Values estimated by a neural network for known or invented materials (not calculations)

Ge3Bi [Immm]
functional: ML-r2SCAN+rVV10
plasma frequency: 8.00 eV